In place of calculations or measurements, all entries below give a machine-learned model's estimate of what the named method would yield. Some random noise has been added.

The defect-defect binding energy that surrogate HSE06 assigns to the Sb-on-Ge substitution paired with the Zr interstitial at nearest-neighbour distance in SiGe (F-43m) (remark: all defects neutral) is 0.3 eV.
The surrogate HSE06 functional places the pairing energy (isolated neutral defects minus neutral pair, positive if bound) for Cu at an interstitial site paired with a single Au interstitial at nearest-neighbour distance in silicon at about 0.6 eV.
We consider the Pd(111)/MoO2(-101) (tugarinovite structure) junction incorporating Al at 12.3 atoms per nm² (remark: this method has passed no lab check, and failed one on pairs that react), for which the surrogate r2SCAN+rVV10 film-substrate work of separation (including relaxation, with the impurity remaining on the surface where it is more stable) is 2.6 J/m².
Next is the nearest-neighbour configuration of an interstitial Au atom and Li at an interstitial site in monoclinic HfO2, where surrogate HSE06 puts the binding energy (energy released when two neutral defects form a neutral pair) at 3.00 eV.
Surrogate r2SCAN+rVV10 | Nb(110) on Mo2C(111) (ζ-Fe2N structure) with an amount of B equivalent to 0.77 ML between them (remark: this method has passed no lab check, and failed one on pairs that react) | film-substrate work of separation (including relaxation, with the impurity remaining on the surface where it is more stable) | 4.8 J/m²
Density functional theory with surrogate HSE06 puts the total binding energy (neutral cluster relative to all its separate neutral parts, positive if bound) for the vacancy-dopant cluster P3AsV in Ge (Fd-3m) at 5.88 eV.
Evaluating the binding energy (energy released when two neutral defects form a neutral pair) for the first-neighbour pair formed by the Cd-on-Y substitution and the Si_O substitutional defect in Y2O3 with surrogate HSE06 gives 1.9 eV.
Within the surrogate HSE06 approximation, the trapping energy (energy released when the neutral cluster binds one more neutral interstitial) for a vacancy whose nearest neighbours include two Bi in Si with an extra Cl atom between lattice sites attached takes the value 3.2 eV.
Note on the vanadium interstitial in the interfacial region of RhTe2/Ge(110) (remark: an idealized interface): segregation energy per dopant atom with surrogate r2SCAN is about -2.91 eV.
Entry for one Mo atom in an interstitial position at the interface of Si(111) with an overlayer of Y (remark: an idealized interface): surrogate r2SCAN segregation energy (best interface site versus semiconductor bulk, negative values favour pile-up) = -1.3 eV.
